Cr8Sc7MgCsF48 (R3m, rhombohedral); ML-r2SCAN+U; estimated energy band gap: 3.5 eV
Sc-Cu-Al compound Sc2CuAl3 (Cm, monoclinic); ML-r²SCAN; K_0: 94 GPa